Estimates, from a fitted model

Table. ML-estimated band gap energy [electronvolts].
Cr0.372Ga0.248Cu0.675Ge0.365S2 = 1.6
Tl3SbSe11O2 = 1.6
Cl3SP (Pna21) = 3.7
Sm4Fe2S4I5 = 1.7
Ge0.88Sn0.12O2 = 4.4
Li4GeAs2 = 1.2
FH2O5TbTe = 4.1
TeV2O8 = 2.4
CuAg(CrO4)2 = 1.2
CrH0.75Rb0.25O2 = 2.9
KIn5S6 = 2.2
NdSc3Se6 = 1.1
K2Mg2Te3 = 2.9
SmAl3C3 = 0.9
Ca2InCuSe4 = 1.8
Al0.7Ga0.3P0.56Sb0.44 = 1.7